Estimates for ideal, clean interfaces

With estimated r2SCAN+rVV10, we obtain for cubic ZrMo2(110) with a rutile ruthenium dioxide (101) overlayer a work of interfacial separation of 4.92 J/m².

With estimated r2SCAN+rVV10, we obtain for pyroxene-type BiGaO3(001) with a hexagonal NdGa2(10-11) overlayer (remark: this method failed a lab check: work of separation) a work of interfacial separation of 1.68 J/m².

Calculations on P3121 IrGe4(10-11) on R-3m CuCrO2(11-20) with estimated r2SCAN+rVV10 (remark: this method failed a lab check: work of separation) yield a work of interfacial separation of 1.41 J/m².

With estimated r2SCAN+rVV10, we obtain for orthorhombic dicalcium silicate (100) with a rhombohedral cadmium cyanamide (01-12) overlayer a work of interfacial separation of 0.99 J/m².

Calculations on pyrite-type platinum diarsenide (110) with a 1:2 ordered perovskite barium magnesium niobate (01-11) overlayer with estimated r2SCAN+rVV10 yield a work of interfacial separation of 0.8 J/m².

With estimated r2SCAN+rVV10, we obtain for cubic rubidium selenide (110) with a tetragonal Ga2AsP(100) [zincblende (110)] overlayer a work of interfacial separation of 0.71 J/m².

With estimated r2SCAN+rVV10, we obtain for trigonal aluminum phosphate (10-10) with an orthorhombic magnesium silicon nitride (010) overlayer a work of interfacial separation of 1.37 J/m².

With estimated r2SCAN+rVV10, we obtain for tetragonal barium peroxide (110) with a CsCl-type HoHg(110) overlayer (remark: this method failed a lab check: work of separation) a work of interfacial separation of 2.75 J/m².

Calculations on platinum(001)/zirconium monosilicide (111) (FeB structure) with estimated r2SCAN+rVV10 (remark: this method has passed no lab check, and failed one on pairs that react) yield a work of separation (WoS) of 5.13 J/m².

Calculations on cubic rubidium calcium fluoride (100) with a cubic tantalum carbide (100) overlayer with estimated r2SCAN+rVV10 (remark: this method failed a lab check: work of separation) yield a work of interfacial separation of 1.1 J/m².

Calculations on hexagonal gallium nitride (0001)B with a trigonal IrGe4(0001) overlayer with estimated r2SCAN+rVV10 (remark: this method failed a lab check: work of separation) yield a work of interfacial separation of 2.91 J/m².

With estimated r2SCAN+rVV10, we obtain for trigonal beryllium fluoride (10-11) with a cubic potassium chloride (110) overlayer a work of interfacial separation of 0.77 J/m².

With estimated r2SCAN+rVV10, we obtain for cubic strontium fluoride (111) with an orthorhombic Gd3GaO6(110) overlayer a work of interfacial separation of 0.93 J/m².

Calculations on hexagonal ruthenium(0001) with an orthorhombic Y4C5(100) overlayer with estimated r2SCAN+rVV10 yield a work of interfacial separation of 2.34 J/m².

With estimated r2SCAN+rVV10, we obtain for hexagonal gallium(II) sulfide (0001) with a pyrite-type palladium diantimonide (111) overlayer (remark: this method failed a lab check: work of separation) a work of interfacial separation of 0.51 J/m².

Calculations on orthorhombic Fe3Al2Si4(021) with a tetragonal tantalum dioxide (100) overlayer with estimated r2SCAN+rVV10 yield a work of interfacial separation of 1.81 J/m².

Calculations on P3221 SiO2(10-10) on Pnnm RuAs2(010) with estimated r2SCAN+rVV10 yield a work of interfacial separation of 1.77 J/m².

Calculations on cubic aluminum phosphide (100) with an α-Mg3Sb2(0001) overlayer with estimated r2SCAN+rVV10 yield a work of interfacial separation of 1.38 J/m².

With estimated r2SCAN+rVV10, we obtain for cubic tantalum carbide (100) with a hexagonal AuSn(10-11) overlayer a work of interfacial separation of 1.62 J/m².

Calculations on tetragonal magnesium silicon arsenide (110) with a rhombohedral RbHoO2(10-11) overlayer with estimated r2SCAN+rVV10 yield a work of interfacial separation of 1.08 J/m².

Calculations on strontium(111)/BaO-terminated barium stannate (001) (cubic perovskite structure) with estimated r2SCAN+rVV10 (remark: this method failed a lab check: a work of adhesion's change between two substrates) yield a work of separation (WoS) of 0.81 J/m².

Calculations on C15 ScNi2(111) with a tetragonal tantalum dioxide (101) overlayer with estimated r2SCAN+rVV10 yield a work of interfacial separation of 3.05 J/m².

Calculations on trigonal magnesium bromide (0001) with a tetragonal dimolybdenum boride (001) overlayer with estimated r2SCAN+rVV10 (remark: this method failed a lab check: work of separation) yield a work of interfacial separation of 0.32 J/m².

With estimated r2SCAN+rVV10, we obtain for Cmcm BaPd(010) on Fm-3m GeTe(110) (remark: this method failed a lab check: work of separation) a work of interfacial separation of 1.09 J/m².